{"compound": "a-Ta0.9Ga0.1O2.4 on top of Si", "method": "ML-r2SCAN with hybrid band edges", "remark": "a learned potential made the glass; this method failed a lab check", "conduction band offset (Ta0.9Ga0.1O2.4 relative to Si) [eV]": 0.64}
{"compound": "a-Ta0.8Si0.2O2.06N0.23 on top of 4H-SiC", "method": "ML-r2SCAN with hybrid band edges", "remark": "a learned potential made the glass; this method failed a lab check", "conduction band offset (Ta0.8Si0.2O2.06N0.23 relative to 4H-SiC) [eV]": 0.32}
{"compound": "a-Hf2Sm2O7 on top of MoS2 monolayer", "method": "ML-r2SCAN with hybrid band edges", "remark": "a learned potential made the glass; this method failed a lab check; 4f levels left out", "conduction band offset (Hf2Sm2O7 relative to MoS2) [eV]": 3.16}
{"compound": "a-Ti0.9Sc0.1O1.95 on top of 4H-SiC", "method": "ML-r2SCAN with hybrid band edges", "remark": "a learned potential made the glass; this method failed a lab check", "conduction band offset (Ti0.9Sc0.1O1.95 relative to 4H-SiC) [eV]": -0.40}
{"compound": "a-GaO0.91N0.39 on top of GaAs", "method": "ML-r2SCAN with hybrid band edges", "remark": "a learned potential made the glass; this method failed a lab check", "conduction band offset (Ga1O0.91N0.39 relative to GaAs) [eV]": -0.25}
{"compound": "amorphous Ge0.6B0.4S1.8 on GaN", "method": "ML-r2SCAN with hybrid band edges", "remark": "a learned potential made the glass; this method failed a lab check", "conduction band offset (Ge0.6B0.4S1.8 relative to GaN) [eV]": 1.71}
{"compound": "amorphous Sc0.8Hf0.2O1.6 on 4H-SiC", "method": "ML-r2SCAN with hybrid band edges", "remark": "a learned potential made the glass; this method failed a lab check", "conduction band offset (Sc0.8Hf0.2O1.6 relative to 4H-SiC) [eV]": 0.62}
{"compound": "amorphous Nb0.8La0.2O2.3 on GaN", "method": "ML-r2SCAN with hybrid band edges", "remark": "a learned potential made the glass; this method failed a lab check", "conduction band offset (Nb0.8La0.2O2.3 relative to GaN) [eV]": 1.04}
{"compound": "a-La0.6Nb0.4O1.9 on top of GaN", "method": "ML-r2SCAN with hybrid band edges", "remark": "a learned potential made the glass; this method failed a lab check", "conduction band offset (La0.6Nb0.4O1.9 relative to GaN) [eV]": 1.49}
{"compound": "amorphous Al2Sn2O7 on monolayer WSe2", "method": "ML-r2SCAN with hybrid band edges", "remark": "a learned potential made the glass; this method failed a lab check", "conduction band offset (Al2Sn2O7 relative to WSe2) [eV]": -1.07}
{"compound": "a-Zr0.9Ta0.1O2.05 on top of Ge", "method": "ML-r2SCAN with hybrid band edges", "remark": "a learned potential made the glass; this method failed a lab check", "conduction band offset (Zr0.9Ta0.1O2.05 relative to Ge) [eV]": 2.06}
{"compound": "a-Er0.7Zn0.3O1.35 on top of Si", "method": "ML-r2SCAN with hybrid band edges", "remark": "a learned potential made the glass; this method failed a lab check; 4f levels left out", "conduction band offset (Er0.7Zn0.3O1.35 relative to Si) [eV]": 0.99}